# ML estimates for real and hypothetical materials (not first-principles results)

We ran ML-r²SCAN+rVV10 on Va(Cu)⁰ in CuK2S4V (space group Fddd, no. 70) (in the copper-rich limit) and found that its formation energy E_f is 1.75 eV. We ran ML-r²SCAN on v(As)⁰ in AsMnZr (space group P-62m, no. 189) (in the arsenic-rich limit) and found that its formation energy E_f is 3.45 eV. We ran ML-r²SCAN on v(Pb)⁰ in As4Be2O15PbTi (space group Pbam, no. 55) (in the lead-rich limit) and found that its formation energy E_f is 7.02 eV. When v(O)⁰ in GaO14P5 (space group P21/c, no. 14) (in the oxygen-rich limit) is calculated with ML-r²SCAN, the formation energy E_f is 3.58 eV. We ran ML-r²SCAN on a neutral Ru vacancy in Rb6Na6PaRu3F26 (space group Fm-3m) (Ru-rich) and found that its formation energy E_f is 2.67 eV. We ran ML-r²SCAN+rVV10 on v(O)⁰ in Co2O7P2 (space group P-1, no. 2) (in the oxygen-rich limit) and found that its formation energy E_f is 4.31 eV. We ran ML-r²SCAN on v(P)⁰ in CuMnP (space group Pnma, no. 62) (in the phosphorus-rich limit) and found that its formation energy E_f is 2.04 eV. We ran ML-r²SCAN on v(O)⁰ in BaO3Ti (space group R-3, no. 148) (in the oxygen-rich limit) and found that its formation energy E_f is 5.91 eV. When v(Al)⁰ in Al8Hf3Li5Pd6Sr2 (space group P63/mmc, no. 194) (in the aluminum-rich limit) is calculated with ML-r²SCAN+rVV10, the formation energy E_f is 2.18 eV. When v(Au)⁰ in AgAuZr4 (space group P4/mmm, no. 123) (in the gold-rich limit) is calculated with ML-r²SCAN+rVV10, the formation energy E_f is 2.00 eV. We ran ML-r²SCAN on a neutral N vacancy in AlTi2N3 (space group P-3m1) (N-rich) and found that its formation energy E_f is 3.14 eV. We ran ML-r²SCAN on v(Sr)⁰ in PdSnSr (space group Pnma, no. 62) (in the strontium-rich limit) and found that its formation energy E_f is 2.78 eV. We ran ML-r²SCAN+rVV10 on a neutral Bi vacancy in Bi2FeTe4 (space group R-3m) (Bi-rich) and found that its formation energy E_f is 1.07 eV. We ran ML-r²SCAN on a neutral Ge vacancy in Y2Ge (space group P-62m) (Ge-rich) and found that its formation energy E_f is 3.22 eV. When a neutral Si vacancy in MgSiP2 (space group P-4m2) (Si-rich) is calculated with ML-r²SCAN, the formation energy E_f is 2.85 eV. When v(Nb)⁰ in Nb3O8Rb (space group P21/c, no. 14) (in the niobium-rich limit) is calculated with ML-r²SCAN, the formation energy E_f is 13.30 eV. When v(N)⁰ in In2NY4 (space group I4/mmm, no. 139) (in the nitrogen-rich limit) is calculated with ML-r²SCAN, the formation energy E_f is 3.99 eV. When v(La)⁰ in AlCu2La2 (space group C2/c, no. 15) (in the lanthanum-rich limit) is calculated with ML-r²SCAN, the formation energy E_f is 2.14 eV. We ran ML-r²SCAN+rVV10 on v(La)⁰ in GaLa2Ni (space group Amm2, no. 38) (in the lanthanum-rich limit) and found that its formation energy E_f is 2.32 eV. We ran ML-r²SCAN+rVV10 on v(S)⁰ in Mn4RhS8 (space group C2/m, no. 12) (in the sulfur-rich limit) and found that its formation energy E_f is 1.72 eV. We ran ML-r²SCAN on a neutral O vacancy in Gd5Y2Zr2In3O8 (space group P-1) (O-rich) and found that its formation energy E_f is 6.40 eV. We ran ML-r²SCAN on v(N)⁰ in Co9Ir6N10Si10 (space group P21/m, no. 11) (in the nitrogen-rich limit) and found that its formation energy E_f is 0.77 eV. When v(Te)⁰ in P2Te5 (space group I4/m, no. 87) (in the tellurium-rich limit) is calculated with ML-r²SCAN+rVV10, the formation energy E_f is 0.40 eV. We ran ML-r²SCAN on a neutral In vacancy in InPO4 (space group C2/m) (In-rich) and found that its formation energy E_f is 10.03 eV. We ran ML-r²SCAN+rVV10 on a neutral Sb vacancy in BaSb2 (space group P21/m) (Sb-rich) and found that its formation energy E_f is 0.74 eV. We ran ML-r²SCAN on v(O)⁰ in AsOY3 (space group Pm-3m, no. 221) (in the oxygen-rich limit) and found that its formation energy E_f is 5.74 eV. When a neutral Tc vacancy in PaScTc2 (space group Fm-3m) (Tc-rich) is calculated with ML-r²SCAN, the formation energy E_f is 1.14 eV. When a neutral Sr vacancy in Sr2PdO3 (space group Immm) (Sr-rich) is calculated with ML-r²SCAN, the formation energy E_f is 6.87 eV. When Va(N)⁰ in Al3N3Ti2V4 (space group C2/c, no. 15) (in the nitrogen-rich limit) is calculated with ML-r²SCAN, the formation energy E_f is 3.45 eV. When v(O)⁰ in BO6Y3 (space group Cmc21, no. 36) (in the oxygen-rich limit) is calculated with ML-r²SCAN, the formation energy E_f is 6.70 eV. When v(Co)⁰ in CoCrMgS4 (space group Imma, no. 74) (in the cobalt-rich limit) is calculated with ML-r²SCAN, the formation energy E_f is 3.76 eV. When v(Gd)⁰ in GdO4Ta (space group P21/c, no. 14) (in the gadolinium-rich limit) is calculated with ML-r²SCAN, the formation energy E_f is 14.11 eV.